According to ML-DFT-r2SCAN, tetragonal ordered Mg0.5Zn0.5Co (P4/mmm) has a resistivity–mean free path product along the worst axis of 16.0 ×10⁻¹⁶ Ω m². According to ML-DFT-r2SCAN, orthorhombic CeNiAs2 (Cmcm) has a resistivity–mean free path product along the worst axis of 50.0 ×10⁻¹⁶ Ω m². At the ML-DFT-r2SCAN level, Ba2AlAs3 (Fmmm) shows a resistivity–mean free path product along the worst axis of 135 ×10⁻¹⁶ Ω m². According to ML-DFT-r2SCAN, tetragonal La5PtSe4 (P-42_1m) has a resistivity–mean free path product along the worst axis of 52 ×10⁻¹⁶ Ω m². According to ML-DFT-r2SCAN, Ca3MgZn10Au5 (Cmcm) has a resistivity–mean free path product along the worst axis of 25.2 ×10⁻¹⁶ Ω m². At the ML-DFT-r2SCAN level, monoclinic Zr3RhPt2 (C2/c) shows a resistivity–mean free path product along the worst axis of 26.8 ×10⁻¹⁶ Ω m². According to ML-DFT-r2SCAN, rhombohedral Ca4V15Cu12Ir5 (R3m) has a resistivity–mean free path product along the worst axis of 60 ×10⁻¹⁶ Ω m². According to ML-DFT-r2SCAN, orthorhombic LaMg4Ga2 (Cmmm) has a resistivity–mean free path product along the worst axis of 17.7 ×10⁻¹⁶ Ω m². According to ML-DFT-r2SCAN, monoclinic Sr4RhIrAu2 (P2/m) has a resistivity–mean free path product along the worst axis of 43.3 ×10⁻¹⁶ Ω m². At the ML-DFT-r2SCAN level, TaBa2 (Imma) shows a resistivity–mean free path product along the worst axis of 66 ×10⁻¹⁶ Ω m². At the ML-DFT-r2SCAN level, Ga2ScPd3Ag4 (P-4m2) shows a resistivity–mean free path product along the worst axis of 20.4 ×10⁻¹⁶ Ω m². At the ML-DFT-r2SCAN level, hexagonal Ba3PdIn3Si2 (P-62m) shows a resistivity–mean free path product along the worst axis of 35.5 ×10⁻¹⁶ Ω m².